Estimated by a model fitted to DFT

- β-Ga2O3, La on Ga's site next to a vacancy of Ga: estimated HSE06 (remark: shallow levels aren't counted) -1/-2 thermodynamic level below the CBM 1.93 eV